Please note that all values here are machine-learned estimates of the indicated method's results, not actual calculations or measurements. Some random noise has been added.

Next is the first-neighbour pair formed by one Sb atom in place of a host Si atom and an interstitial vanadium atom in 3C-SiC, where ML-HSE06 puts the neutral-pair binding energy (positive when the pair is more stable than its separate neutral parts) at 0.4 eV.
For the 1NN complex of a single Pt interstitial with a single Ru interstitial in Si2N2O, the complex binding energy (sum of the two neutral formation energies minus that of the neutral pair) at the ML-HSE06 level of theory is 2.09 eV.
ML-HSE06 | an added B atom on top of the layer in the first coordination shell of substitutional Se on the Mo site in monolayer MoTe2 | binding energy (energy released when two neutral defects form a neutral pair) | 0.6 eV
For a complex of interstitial N and one Pd atom in place of a host Hf atom at nearest-neighbour separation in polar orthorhombic HfO2, ML-HSE06 gives the binding energy (cost of moving the two defects far apart, all species neutral) as 2.0 eV.
Checked the ML-HSE06 pairwise binding energy for BeO (P63mc) with a vacant O site sitting right next to the Ni-on-Be substitution (remark: all defects neutral) and got 2.6 eV.
The short answer is that the ML-HSE06 pair binding energy (neutral charge states, negative if unbound) for an interstitial O atom and Te on the O sublattice in adjacent positions in the HfO2 (Pca21) lattice is about 1.2 eV.
Here the binding energy (energy released when two neutral defects form a neutral pair) for rhombohedral LaAlO3 containing substitutional Ga on the Al site and a vacancy left by a missing Al atom as nearest neighbours is given by ML-HSE06 as 0.2 eV.
Result for a single Ba atom replacing Sr directly beside Cl occupying one O site in SrTiO3 (I4/mcm) (remark: all defects neutral), ML-HSE06 level, pair binding energy: 1.0 eV.
If ML-HSE06 is used for an added C atom on top of the layer as a nearest neighbour of an extra Ta atom on the monolayer in monolayer MoSe2, the resulting binding energy (drop in energy from two distant neutral defects to one neutral pair) is about 0.9 eV.
We consider the nearest-neighbour pair of an extra Zr atom between lattice sites and a single Ta interstitial in zinc-blende GaAs, for which the ML-HSE06 neutral-pair binding energy is 1.4 eV.
